Machine-learning estimates (not simulated directly).

ML-r2SCAN+U shifted to the HSE06 gap gives tetragonal K$_2$RaU$_2$O$_7$ [I4/mmm] an ordinary index n$_o$ at 589 nm (E ⊥ c) of 1.9.
ML-r2SCAN shifted to the HSE06 gap gives Zn4Te3Se [P-4m2] an ordinary index n$_o$ at 589 nm (E ⊥ c) of 2.9.
ML-r2SCAN shifted to the HSE06 gap gives tetragonal Hf$_2$Pt$_2$GaSb [I$\bar{4}$2d] an ordinary index n$_o$ at 589 nm (E ⊥ c) of 4.9.
ML-r2SCAN shifted to the HSE06 gap predicts that rhombohedral Na$_3$Y$_3$HfS$_8$ [R$\bar{3}$m] has an ordinary index n$_o$ at 589 nm (E ⊥ c) of 2.4.
ML-r2SCAN shifted to the HSE06 gap gives rhombohedral Li$_2$PrPuO$_6$ [R$\bar{3}$] an ordinary index n$_o$ at 589 nm (E ⊥ c) of 2.3.
ML-r2SCAN shifted to the HSE06 gap gives PbIrF6 [R-3] an ordinary index n$_o$ at 589 nm (E ⊥ c) of 1.8.
ML-r2SCAN shifted to the HSE06 gap predicts that tetragonal SrAg$_2$V$_4$O$_{12}$ [P4/nbm] has an ordinary index n$_o$ at 589 nm (E ⊥ c) of 2.2.
ML-r2SCAN shifted to the HSE06 gap gives trigonal La$_3$Th$_3$H$_8$Pt$_2$O$_8$ [P$\bar{3}$m1] an ordinary index n$_o$ at 589 nm (E ⊥ c) of 2.8.
ML-r2SCAN shifted to the HSE06 gap predicts that rhombohedral Zn$_3$Sb$_2$O$_6$ [R3m] has an ordinary index n$_o$ at 589 nm (E ⊥ c) of 2.1.
ML-r2SCAN+rVV10 shifted to the HSE06 gap gives trigonal RbCdIrCl$_6$ [P312] an ordinary index n$_o$ at 589 nm (E ⊥ c) of 1.8.
ML-r2SCAN+rVV10 shifted to the HSE06 gap gives CsUTaSe6 [P312] an ordinary index n$_o$ at 589 nm (E ⊥ c) of 3.4.
ML-r2SCAN shifted to the HSE06 gap gives SrPbF6 [R-3] an ordinary index n$_o$ at 589 nm (E ⊥ c) of 1.5.
ML-r2SCAN+rVV10 shifted to the HSE06 gap predicts that CsKAgNbS4 [I-4] has an ordinary index n$_o$ at 589 nm (E ⊥ c) of 2.4.
ML-r2SCAN shifted to the HSE06 gap predicts that LaYPa2S2N4 [I4mm] has an ordinary index n$_o$ at 589 nm (E ⊥ c) of 3.0.
ML-r2SCAN shifted to the HSE06 gap predicts that hexagonal CsTeO$_2$(LaO$_3$) [P6$_3$/mmc] has an ordinary index n$_o$ at 589 nm (E ⊥ c) of 1.9.
ML-r2SCAN shifted to the HSE06 gap gives Al2O2(ZrN2) [P-3m1] an ordinary index n$_o$ at 589 nm (E ⊥ c) of 2.2.
ML-r2SCAN+U shifted to the HSE06 gap predicts that rhombohedral MnIrF$_6$ [R$\bar{3}$] has an ordinary index n$_o$ at 589 nm (E ⊥ c) of 1.9.
ML-r2SCAN+rVV10 shifted to the HSE06 gap gives tetragonal Ag$_2$LiTaS$_4$ [P$\bar{4}$2m] an ordinary index n$_o$ at 589 nm (E ⊥ c) of 2.3.
ML-r2SCAN shifted to the HSE06 gap predicts that tetragonal Sb$_3$CuSiS$_7$ [P$\bar{4}$b2] has an ordinary index n$_o$ at 589 nm (E ⊥ c) of 3.3.
ML-r2SCAN+U shifted to the HSE06 gap gives RbFeOsO6 [P312] an ordinary index n$_o$ at 589 nm (E ⊥ c) of 2.9.
ML-r2SCAN+U shifted to the HSE06 gap gives trigonal GdTl$_2$FeO$_4$ [P$\bar{3}$m1] an ordinary index n$_o$ at 589 nm (E ⊥ c) of 2.8.
ML-r2SCAN shifted to the HSE06 gap gives Rb3SrMg2F9 [P-3m1] an ordinary index n$_o$ at 589 nm (E ⊥ c) of 1.4.
ML-r2SCAN+U shifted to the HSE06 gap gives tetragonal AgMgF$_4$ [I4$_1$md] an ordinary index n$_o$ at 589 nm (E ⊥ c) of 1.8.
ML-r2SCAN+U shifted to the HSE06 gap predicts that tetragonal Cd$_2$MnTiO$_6$ [P4/mmm] has an ordinary index n$_o$ at 589 nm (E ⊥ c) of 2.8.